Surrogate-model predictions for known or invented materials:

At the ML-r2SCAN+rVV10 level, Si15.3Hf11.7Y9.5O54N9.5 glass (remark: a learned potential made the glass) shows a formation energy of -3.1 eV/atom.
At the ML-r2SCAN+rVV10 level, ScF3 (110) [Pm-3m] on top of SiC (110) [F-43m] (remark: this method failed a lab check) shows a work of separation of 1.9 J/m².